# Approximate values from a learned model for real and hypothetical materials (not calculations)

K4Ge9O20 in I4_1/a, #88 by ML-HSE06 hybrid DFT -> estimated band gap 4.9 eV
Cu2Mg4N3H6F9 in P2_1, #4 by ML-HSE06 hybrid DFT -> estimated band gap 3.8 eV
Zn2Be4As3P in Ibca, #73 by ML-HSE06 hybrid DFT -> estimated band gap 1.1 eV
Sn2Ti4BN in C2/m, #12 by ML-HSE06 hybrid DFT -> estimated band gap 0.0 eV